compound & symmetry & theory & remark & result \\
\hline
amorphous hafnium indium niobium oxide (Hf$_{0.71}$In$_{0.16}$Nb$_{0.13}$O$_{1.985}$) & - & ML-r2SCAN+rVV10 & a learned potential made the glass & density 8.5 g/cm³ \\
Fm-3m CaF2(110) on R-3m NaYS2(10-14), fit 2 & - & ML-r2SCAN+rVV10 with HSE06 band edges & - & valence offset (film less substrate) -4.6 eV \\
K$_2$LiC$_6$N$_9$ & P1 & ML-r²SCAN & - & static permittivity 4.8 \\
amorphous Al74Si26 oxynitride with 36% N & - & an ML model of a learned potential & - & density 2.9 g/cm³ \\
C36H34O2 & P-1 & ML-r2SCAN+rVV10 & - & shear modulus 5 GPa \\
Mg$_2$In$_2$Se$_5$ & P$\bar{3}$m1 & ML-r²SCAN & - & shear modulus 15 GPa \\
trigonal SiO$_2$(01$\bar{1}$1) covered by BaZrO$_3$(110) & - & ML-r2SCAN+rVV10 with HSE06 band edges & - & valence offset (film less substrate) 1.4 eV \\
amorphous Ni95P5 oxide & - & ML-r2SCAN+rVV10 & a learned potential made the glass & Young's modulus 102 GPa \\
amorphous Sr51Si31La9Al9 oxynitride with 16% N & - & ML-r²SCAN & a learned potential made the glass & estimated gap with tail states 3.0 eV \\
MgW$_2$ & P$\bar{3}$m1 & ML-r²SCAN & - & shear modulus 72 GPa \\
amorphous silicon magnesium oxide (Si$_{0.69}$Mg$_{0.31}$O$_{1.69}$) & - & ML-r²SCAN & a learned potential made the glass & static dielectric constant 5.6 \\
ordered Li$_{0.5}$Na$_{0.5}$HgBr$_3$ & R$\bar{3}$ & ML-r2SCAN+rVV10 & - & hole mass 2.5 m_e \\